Task: estimate the ML model of a dielectric-dependent hybrid with spin–orbit coupling result for the CaSnxTi1−xO3 (x = 0.25)/KNbO3 heterojunction, coherently strained to (001)-oriented Sr0.5Pb0.5Zr0.25Ti0.75O3 (remark: this method failed a lab check).
Answer: valence band offset ΔEv (positive if lower in KNbO3) -0.3 eV

Q: What does an ML model of a dielectric-dependent hybrid with spin–orbit coupling give for the PbTixGe1−xO3 (x = 0.25)/CaTiO3 heterojunction, coherently strained to (001)-oriented SrTiO3 (remark: this method failed a lab check)?
A: The valence band offset ΔEv (positive if lower in CaTiO3) is 0.9 eV.

Q: What does an ML model of a dielectric-dependent hybrid with spin–orbit coupling give for the NaNbO3/Ba0.5Ca0.5Sn0.25Ge0.75O3 heterojunction, coherently strained to (001)-oriented LSAT (remark: this method failed a lab check)?
A: The valence band offset ΔEv (positive if lower in Ba0.5Ca0.5Sn0.25Ge0.75O3) is 0.0 eV.

Task: estimate the ML model of a dielectric-dependent hybrid with spin–orbit coupling result for the β-Al0.5In0.25Ga1.25O3/β-AlxIn1−xGaO3 (x = 0.5) heterojunction, coherently strained to (−201)-oriented β-Ga2O3 (remark: this method failed a lab check).
Answer: valence band offset ΔEv (positive if lower in β-Al0.5In0.5GaO3) -0.3 eV

Task: estimate the ML model of a dielectric-dependent hybrid with spin–orbit coupling result for the β-(InxGa1−x)2O3 (x = 0.25)/β-Al1.25In0.25Ga0.5O3 heterojunction, coherently strained to (010)-oriented β-AlGaO3 (remark: this method failed a lab check).
Answer: valence band offset ΔEv (positive if lower in β-Al1.25In0.25Ga0.5O3) 0.2 eV

Q: What does an ML model of a dielectric-dependent hybrid with spin–orbit coupling give for β-Al1.5Ga0.5O3/β-AlIn0.5Ga0.5O3 on β-Al0.25Ga1.75O3(−201) (remark: this method failed a lab check)?
A: The valence band offset ΔEv (positive if lower in β-AlIn0.5Ga0.5O3) is -0.6 eV.

Q: What does an ML model of a dielectric-dependent hybrid with spin–orbit coupling give for the β-AlGaO3/β-(AlxGa1−x)2O3 (x = 0.375) heterojunction, coherently strained to (−201)-oriented β-Al0.5In0.5GaO3 (remark: this method failed a lab check)?
A: The valence band offset ΔEv (positive if lower in β-Al0.75Ga1.25O3) is -0.1 eV.

Task: estimate the ML model of a dielectric-dependent hybrid with spin–orbit coupling result for NaTaO3/La0.5Bi0.5Al0.25Sc0.75O3 on Ba0.5Ca0.5TiO3(001) (remark: this method failed a lab check).
Answer: valence band offset ΔEv (positive if lower in La0.5Bi0.5Al0.25Sc0.75O3) -1.1 eV